Surrogate-model predictions

Task: estimate the ML-HSE06 result for Nb on La's site next to interstitial F in hexagonal La2O3.
Answer: stabilization energy of the pair in Nb_La(-1) + F_i(-1) → Nb_La–F_i(-2) 0.24 eV

Task: estimate the ML-estimated HSE06 result for a nearest-neighbor pair of a missing O atom and Be in place of one Si atom in α-quartz SiO2.
Answer: binding energy with pair and constituents neutral 5.35 eV